# Properties predicted by machine learning for real and hypothetical materials (not first-principles results)

ML-r2SCAN run on crystalline Ti3RhC4 on amorphous Al2O3 (remark: a learned potential made the glass) finished: work per unit area to separate the interface without relaxation = 1.3 J m-2
ML-r2SCAN run on Mn3Zr on amorphous SiO2 (remark: a learned potential made the glass) finished: work per unit area to separate the interface without relaxation = 2.3 J m-2
ML-r2SCAN run on AuSi3 on amorphous SiO2 (remark: a learned potential made the glass) finished: work per unit area to separate the interface without relaxation = 0.8 J m-2
ML-r2SCAN run on Pt3Cd on amorphous SiO2 (remark: a learned potential made the glass) finished: work per unit area to separate the interface without relaxation = 0.4 J m-2
ML-r2SCAN run on BaSc on amorphous HfO2 (remark: a learned potential made the glass) finished: work per unit area to separate the interface without relaxation = 2.7 J m-2
ML-r2SCAN run on Mg3Co on amorphous ZrO2 (remark: a learned potential made the glass) finished: work per unit area to separate the interface without relaxation = 1.8 J m-2
ML-r2SCAN run on crystalline IrNb on amorphous ZrO2, with 2 O/nm² at the interface (remark: a learned potential made the glass) finished: work per unit area to separate the interface without relaxation = 4.2 J m-2
ML-r2SCAN run on crystalline Mo3ZrN4 on amorphous Al2O3, with 2 O/nm² at the interface (remark: a learned potential made the glass) finished: work per unit area to separate the interface without relaxation = 3.0 J m-2
ML-r2SCAN run on Ta3Ca on amorphous ZrO2 (remark: a learned potential made the glass) finished: work per unit area to separate the interface without relaxation = 3.0 J m-2
ML-r2SCAN run on ScV on amorphous ZrO2 (remark: a learned potential made the glass) finished: work per unit area to separate the interface without relaxation = 4.6 J m-2
ML-r2SCAN run on largely disordered AlIr on amorphous ZrO2 (remark: a learned potential made the glass) finished: work per unit area to separate the interface without relaxation = 3.3 J m-2
ML-r2SCAN run on crystalline TiScC2 on amorphous HfSiO4, with 2 O/nm² at the interface (remark: a learned potential made the glass) finished: work per unit area to separate the interface without relaxation = 2.9 J m-2
ML-r2SCAN run on crystalline HfWC2 on amorphous HfO2, with 2 O/nm² at the interface (remark: a learned potential made the glass) finished: work per unit area to separate the interface without relaxation = 3.8 J m-2
ML-r2SCAN run on crystalline TaAlN2 on amorphous ZrO2, with 7 O/nm² at the interface (remark: a learned potential made the glass) finished: work per unit area to separate the interface without relaxation = 5.0 J m-2
ML-r2SCAN run on crystalline In3Ti on amorphous HfO2 (remark: a learned potential made the glass) finished: work per unit area to separate the interface without relaxation = 1.4 J m-2
ML-r2SCAN run on Tc3V on amorphous Al2O3 (remark: a learned potential made the glass) finished: work per unit area to separate the interface without relaxation = 2.3 J m-2
ML-r2SCAN run on Pb3W on amorphous HfO2 (remark: a learned potential made the glass) finished: work per unit area to separate the interface without relaxation = 0.3 J m-2
ML-r2SCAN run on V3Ba on amorphous Al2O3 (remark: a learned potential made the glass) finished: work per unit area to separate the interface without relaxation = 2.0 J m-2
ML-r2SCAN run on crystalline Ni3Cd on amorphous Al2O3 with 4.5 O/nm² between them (remark: a learned potential made the glass) finished: work per unit area to separate the interface without relaxation = 2.1 J m-2
ML-r2SCAN run on crystalline Ni3Sc on amorphous ZrO2, with 2 O/nm² at the interface (remark: a learned potential made the glass) finished: work per unit area to separate the interface without relaxation = 4.0 J m-2
ML-r2SCAN run on Ta3Au on amorphous HfO2 (remark: a learned potential made the glass) finished: work per unit area to separate the interface without relaxation = 2.6 J m-2
ML-r2SCAN run on AgOs on amorphous ZrO2 (remark: a learned potential made the glass) finished: work per unit area to separate the interface without relaxation = 0.7 J m-2
ML-r2SCAN run on Zn3Ni on amorphous HfO2 (remark: a learned potential made the glass) finished: work per unit area to separate the interface without relaxation = 1.0 J m-2
ML-r2SCAN run on largely disordered La3Mg on amorphous ZrO2, with 4.5 O/nm² at the interface (remark: a learned potential made the glass) finished: work per unit area to separate the interface without relaxation = 4.2 J m-2